# Output of a DFT surrogate for known or invented materials (not calculations)

non-crystalline Ga15.3Sr14.5Ta9.4O60.9 was studied in an ML model of a learned potential, where its dens. equals 5.28 g/cm3.

non-crystalline Si21.1Y12.9Sc5.1O44.5N16.5 was studied in an ML model of a learned potential, where its dens. equals 3.73 g/cm3.

non-crystalline gallium-arsenic-selenium (15 at.% Ga, 9 at.% As and 76 at.% Se) was studied in an ML model of a learned potential, where its dens. equals 4.34 g/cm3.

non-crystalline silicon-antimony-tellurium-sulfur (23 at.% Si, 24 at.% Sb, 41 at.% Te and 12 at.% S) was studied in an ML model of a learned potential, where its dens. equals 4.50 g/cm3.

Within an ML model of a learned potential, amorphous Ge20Mg11Te69 is found to have a dens. of 5.19 g/cm3.

non-crystalline Si20.5La15.4O64.1 was studied in an ML model of a learned potential, where its dens. equals 4.21 g/cm3.

amorphous Ga19Se60As21 was studied in an ML model of a learned potential, where its dens. equals 4.45 g/cm3.

amorphous Pt53Ge27Sc20 oxide was studied in an ML model of a learned potential, where its dens. equals 4.50 g/cm3.

Within an ML model of a learned potential, non-crystalline silicon-arsenic-tellurium-selenium (9 at.% Si, 13 at.% As, 58 at.% Te and 20 at.% Se) is found to have a dens. of 4.93 g/cm3.

non-crystalline silicon-arsenic-antimony-selenium (5 at.% Si, 38 at.% As, 45 at.% Sb and 12 at.% Se) was studied in an ML model of a learned potential, where its dens. equals 5.37 g/cm3.

non-crystalline Si15.9Ti10.5Sc9.8O56.8N7 was studied in an ML model of a learned potential, where its dens. equals 3.21 g/cm3.

Within an ML model of a learned potential, amorphous Mg93Sr7 oxide is found to have a dens. of 3.08 g/cm3.

non-crystalline germanium-arsenic-antimony-sulfur (18 at.% Ge, 48 at.% As, 6 at.% Sb and 28 at.% S) was studied in an ML model of a learned potential, where its dens. equals 4.10 g/cm3.

Within an ML model of a learned potential, amorphous Si60Al31Ti9 oxide is found to have a dens. of 2.38 g/cm3.

non-crystalline arsenic-antimony-tellurium (32 at.% As, 11 at.% Sb and 57 at.% Te) was studied in an ML model of a learned potential, where its dens. equals 5.61 g/cm3.

Within an ML model of a learned potential, amorphous Sb20As14Ge11Se55 is found to have a dens. of 4.67 g/cm3.

Within an ML model of a learned potential, amorphous Si27Se73 is found to have a dens. of 3.20 g/cm3.

Within an ML model of a learned potential, amorphous Ge22Si10Se35S33 is found to have a dens. of 2.95 g/cm3.

non-crystalline Si24.9Al8.7Ti2.5O56.3N7.7 was studied in an ML model of a learned potential, where its dens. equals 2.47 g/cm3.

non-crystalline germanium-silicon-arsenic-tellurium-selenium (20 at.% Ge, 15 at.% Si, 11 at.% As, 45 at.% Te and 9 at.% Se) was studied in an ML model of a learned potential, where its dens. equals 4.65 g/cm3.

amorphous Ge87Ti13 oxynitride with 24% N was studied in an ML model of a learned potential, where its dens. equals 3.74 g/cm3.

amorphous Si42Ta27Mg23Al8 oxynitride with 40% N was studied in an ML model of a learned potential, where its dens. equals 4.67 g/cm3.

Within an ML model of a learned potential, non-crystalline Si21.1Al7.9Y6.8O64.2 is found to have a dens. of 2.89 g/cm3.

Y$_2$O$_3$–Al$_2$O$_3$–SiO$_2$ glass (33.1 mol% Y$_2$O$_3$, 24.4 mol% Al$_2$O$_3$, 42.5 mol% SiO$_2$) was studied in an ML model of a learned potential, where its dens. equals 3.82 g/cm3.

amorphous Sb70Ta30 oxynitride with 30% N was studied in an ML model of a learned potential, where its dens. equals 5.88 g/cm3.

Within an ML model of a learned potential, non-crystalline arsenic-selenium-sulfur (21 at.% As, 39 at.% Se and 40 at.% S) is found to have a dens. of 3.35 g/cm3.

non-crystalline germanium-selenium (66 at.% Ge and 34 at.% Se) was studied in an ML model of a learned potential, where its dens. equals 4.74 g/cm3.

Within an ML model of a learned potential, non-crystalline Al33.1Ta4.9O62 is found to have a dens. of 3.90 g/cm3.

amorphous Ge41Si14S29Se16 was studied in an ML model of a learned potential, where its dens. equals 3.44 g/cm3.

non-crystalline indium-germanium-silicon-sulfur (13 at.% In, 14 at.% Ge, 37 at.% Si and 36 at.% S) was studied in an ML model of a learned potential, where its dens. equals 3.36 g/cm3.

non-crystalline Si17.3Sc14Sr9.9O45.9N13 was studied in an ML model of a learned potential, where its dens. equals 3.52 g/cm3.

Within an ML model of a learned potential, non-crystalline Sc18.6Al13.5Ti6.6O61.3 is found to have a dens. of 3.65 g/cm3.